Cs10Po2Te6Pd3 (#5), (001)-oriented surface
functional: ML-r2SCAN+rVV10
mean in-plane tensile surface stress: 0.2 N/m

LaAsO3 (#33), (100)-oriented surface
functional: ML-r²SCAN
mean in-plane tensile surface stress: 0.6 N/m

Au2SbTi2 (#194), (10-11)-oriented surface
functional: ML-r²SCAN
mean in-plane tensile surface stress: 1.3 N/m

Y5InS6 (#12), (10-1)-oriented surface
functional: ML-r²SCAN
mean in-plane tensile surface stress: 1.5 N/m

Ir3V (#139), (101)-oriented surface
functional: ML-r²SCAN
mean in-plane tensile surface stress: 2.6 N/m

Zn2CdBeSe4 (#121), (102)-oriented surface
functional: ML-r²SCAN
mean in-plane tensile surface stress: 0.3 N/m

Al2O (Imma), (101) surface
functional: ML-r²SCAN
mean in-plane tensile surface stress: 0.7 N/m

VRb2O2F3 (#62), (001)-oriented surface
functional: ML-r²SCAN
mean in-plane tensile surface stress: 0.1 N/m

VGe2 (#180), (10-12)-oriented surface
functional: ML-r²SCAN
mean in-plane tensile surface stress: 1.5 N/m

Zr6FeTa2 (P-62m), (10-10) surface
functional: ML-r²SCAN
mean in-plane tensile surface stress: 1.3 N/m

Y2SiO5 (#15), (001)-oriented surface
functional: ML-r²SCAN
mean in-plane tensile surface stress: 0.2 N/m

SnNi2Sc (#225), (100)-oriented surface
functional: ML-r²SCAN
mean in-plane tensile surface stress: 1.2 N/m

CdHgO2 (#122), (100)-oriented surface
functional: ML-r2SCAN+rVV10
mean in-plane tensile surface stress: 0.0 N/m

Cd3La (#194), (10-11)-oriented surface
functional: ML-r²SCAN
mean in-plane tensile surface stress: 0.6 N/m

Y4GeON2 (#139), (101)-oriented surface
functional: ML-r²SCAN
mean in-plane tensile surface stress: 0.7 N/m

NiVLaP2 (#119), (001)-oriented surface
functional: ML-r²SCAN
mean in-plane tensile surface stress: 0.7 N/m

SiS2 (P-3m1), (01-13) surface
functional: ML-r2SCAN+rVV10
mean in-plane tensile surface stress: 0.3 N/m

Cd4MnTe4Se (I-4), (100) surface
functional: ML-r2SCAN+rVV10
mean in-plane tensile surface stress: 0.2 N/m

Be2SnGeSeO8 (P-1), (011) surface
functional: ML-r²SCAN
mean in-plane tensile surface stress: -0.2 N/m

C2H8Cl2HgN4 (#15), (100)-oriented surface
functional: ML-r2SCAN+rVV10
mean in-plane tensile surface stress: 0.1 N/m

VGaMgO4 (#76), (110)-oriented surface
functional: ML-r²SCAN
mean in-plane tensile surface stress: 0.8 N/m

AlIn3P4 (#215), (100)-oriented surface
functional: ML-r²SCAN
mean in-plane tensile surface stress: 0.2 N/m

Al3Ca (#221), (111)-oriented surface
functional: ML-r²SCAN
mean in-plane tensile surface stress: 0.7 N/m

V2As (#62), (100)-oriented surface
functional: ML-r²SCAN
mean in-plane tensile surface stress: 0.7 N/m